Estimates, from a fitted model

fwiw the ML-estimated compression modulus of ErPt₂B₂C is 242 GPa
Pd₃SiY (room temperature) — ML-estimated bulk modulus: 118 GPa
The tabulated ML-estimated bulk modulus K of Pd₀.₁₂AlPt₂.₈₈ is 223 GPa.
Recall: the ML-estimated bulk modulus of Ti₀.₅Mo₀.₅C₁.₀₀₇ (P6̄m2) is 213 GPa.
The ML-estimated bulk modulus of SmYSe is on the order of 74 GPa.
This thesis concerns NdAs₃(PbO₄)₃, which has an ML-estimated bulk modulus of 78 GPa.
The ML-estimated bulk modulus of KI₃, for what it's worth, is 13.5 gigapascals.
Key facts about Ga₅B₂N₆
• ML-estimated bulk modulus B: 243 GPa